At the ML-r2SCAN meta-GGA level, RuAu5Ga6 (space group No. 65) shows an interband ε2 (0.5 eV) of 88.

At the ML-r2SCAN meta-GGA level, Ac3Ti2Al2VO12 (space group No. 14) shows a distance to the next valence band of its spin of 0.005 eV.